Estimates for ideal, clean interfaces

surrogate r²SCAN+rVV10 predicts that Sn(100)/fluorite-structured CaF₂(110) (remark: this method failed a lab check: a work of adhesion's change between two substrates) has a work of separation of 0.35 J/m².
surrogate r²SCAN+rVV10 predicts that the hexagonal YSi₂(11-20)/orthorhombic Ca₂Sn(100) interface (remark: this method failed a lab check: work of separation) has a work of separation of 1.03 J/m².
surrogate r²SCAN+rVV10 gives Fm-3m NdSb(100) on P213 RuSi(110) (remark: this method failed a lab check: work of separation) a work of separation of 2 J/m².
surrogate r²SCAN+rVV10 gives the cubic Sc₃InN(110)/cubic Ca(110) interface a work of separation of 1.38 J/m².
surrogate r²SCAN+rVV10 gives the orthorhombic CoB(210)/orthorhombic CaAg(001) interface a work of separation of 2.44 J/m².
surrogate r²SCAN+rVV10 gives the tetragonal V₃B₂(100)/cubic V(100) interface a work of separation of 5.82 J/m².
surrogate r²SCAN+rVV10 predicts that the cubic MgTe₂(110)/hexagonal CaIn₂P₂(0001) interface has a work of separation of 1.17 J/m².
surrogate r²SCAN+rVV10 gives the rhombohedral PdCoO₂(01-15)/tetragonal CuAu(001) interface a work of separation of 3.02 J/m².
surrogate r²SCAN+rVV10 predicts that P-3m1 Sb2Te(0001) on R-3m MoB2(10-14) has a work of separation of 1.2 J/m².
surrogate r²SCAN+rVV10 predicts that the hexagonal Ti(10-11)/rhombohedral Ga₂O₃(10-11) interface (remark: this method failed a lab check: work of separation) has a work of separation of 4.17 J/m².
surrogate r²SCAN+rVV10 predicts that the trigonal MgO₂H₂(0001)/monoclinic As₂Te₃(100) interface has a work of separation of 0.19 J/m².
surrogate r²SCAN+rVV10 predicts that the tetragonal Ba₂Nb₅O₉(001)/orthorhombic PtSi(011) interface has a work of separation of 1.53 J/m².